Machine-learning estimates, not calculations

Within ML-predicted r²SCAN+rVV10, a hexagonal Cd(101̄0)/tetragonal Hf₂Ge(112) stack is found to have a work of interfacial separation of 2.42 J m-2.

Within ML-predicted r²SCAN+rVV10, P42/n Hf3Ge(110) on Pcca BiGaO3(001) (remark: this method failed a lab check: work of separation) is found to have a work of interfacial separation of 3.52 J m-2.

an AlB2-type YSi₂(101̄0)/orthorhombic Ru₅Si₃(010) stack was studied in ML-predicted r²SCAN+rVV10, where its work of interfacial separation equals 3.99 J m-2.

Within ML-predicted r²SCAN+rVV10, a hexagonal Mg(101̄0)/cubic ZrB₁₂(111) stack is found to have a work of interfacial separation of 3.97 J m-2.

Within ML-predicted r²SCAN+rVV10, a rhombohedral NaLuS₂(0001)/tetragonal BaTiO₃(100) stack is found to have a work of interfacial separation of 0.96 J m-2.

a fcc Cu(100)/cubic AuZn(110) stack was studied in ML-predicted r²SCAN+rVV10, where its work of interfacial separation equals 2.99 J m-2.

an AlB2-type YSi₂(112̄0)/orthorhombic Ru₅Si₃(010) stack was studied in ML-predicted r²SCAN+rVV10, where its work of interfacial separation equals 3.37 J m-2.

Within ML-predicted r²SCAN+rVV10, a chalcopyrite AgGaTe₂(110)/orthorhombic InS(010) stack is found to have a work of interfacial separation of 0.56 J m-2.

Within ML-predicted r²SCAN+rVV10, a cubic Fe(110)/rhombohedral MoB₂(101̄4) stack is found to have a work of interfacial separation of 4.11 J m-2.

Within ML-predicted r²SCAN+rVV10, a L12 NbRh₃(111)/rhombohedral GaF₃(0001) stack (remark: this method failed a lab check: work of separation) is found to have a work of interfacial separation of 2.03 J m-2.

Within ML-predicted r²SCAN+rVV10, a CsCl-type TbZn(110)/rhombohedral InBO₃(101̄1) stack (remark: this method failed a lab check: work of separation) is found to have a work of interfacial separation of 2.59 J m-2.

Within ML-predicted r²SCAN+rVV10, C2/m CoGe(001) on P63/mmc Tb(10-10) is found to have a work of interfacial separation of 3.9 J m-2.

Within ML-predicted r²SCAN+rVV10, R-3m BaNiF6(11-20) on P63mc GaN(10-10) is found to have a work of interfacial separation of 1.04 J m-2.

Ni(111) in contact with Zr-terminated ZrB₂(0001) was studied in ML-predicted r²SCAN+rVV10 (remark: this method has passed no lab check, and failed one on pairs that react), where its work of separation (WoS) equals 5.05 J m-2.

Within ML-predicted r²SCAN+rVV10, P42/n Zr3Si(110) on P63/mcm Hf5Ge3(10-10) is found to have a work of interfacial separation of 4.07 J m-2.

Within ML-predicted r²SCAN+rVV10, a tetragonal WSi₂(001)/B2 HoMg(100) stack is found to have a work of interfacial separation of 3.54 J m-2.